Estimated by a model fitted to DFT

formula	theory	work of separation per unit area [J/m²]
P63/mmc Ti(0001) on Pnma TiB(101)	ML-estimated r2SCAN+rVV10	5.57
P63/mmc BaAgP(10-10) on Fm-3m LiI(100)	ML-estimated r2SCAN+rVV10	0.43
Pca21 HfO2(100) on Pcca BiGaO3(100)	ML-estimated r2SCAN+rVV10	2.06
P4/mmm TaRu(101) deposited on R3̄c LaCuO₃(112̄0)	ML-estimated r2SCAN+rVV10	5.44
I41/amd Mo2N(001) on Fm-3m Fe3Si(110)	ML-estimated r2SCAN+rVV10	3.71
Fm-3m Ir(100) on P4/mmm TaRu(110)	ML-estimated r2SCAN+rVV10	7.07
Fd3̄m ScNi₂(111) deposited on Pm3̄n W(111)	ML-estimated r2SCAN+rVV10	5.14
P6₃/mmc Tb(0001) deposited on P6̄m2 LiPd(101̄0)	ML-estimated r2SCAN+rVV10	3.34